hexagonal ZrB2(10-11)/perovskite YScO3(100) interface; ML-r²SCAN+rVV10 with HSE06 band edges (remark: this method failed a lab check); Schottky barrier Φp: 4.07 eV
orthorhombic PtGe(001)/orthorhombic FeP2(001) interface; ML-r²SCAN+rVV10 with HSE06 band edges (remark: this method failed a lab check); Schottky barrier Φp: 0.84 eV
tetragonal Pd4S(110)/trigonal BaZnO2(0001) interface; ML-r²SCAN+rVV10 with HSE06 band edges (remark: this method failed a lab check); Schottky barrier Φp: 2.06 eV
hexagonal MnSb(10-10)/monoclinic Sc2Si2O7(110) interface; ML-r²SCAN+rVV10 with HSE06 band edges (remark: this method failed a lab check); Schottky barrier Φp: 4.38 eV